Estimates, from a fitted model

Columns: ML-estimated heat of formation [eV/atom]; ML-estimated average atomic volume [Å³]
Sb$_{3}$O$_{5}$ (Pnma, No. 62) = -1.5 16.20
MgSnCu2Se4 = -0.62 23.8
GeO = -1.4 15.04
GdCl$_{3}$O$_{6}$ = -0.9 16.46
Mg2C = -0.06 13.51
Ce$_{3}$Si = -0.49 27.6
CuSb2Cl12 = -0.79 27.9
Sr$_{2}$Ge$_{3}$O$_{8}$ = -2.5 12.55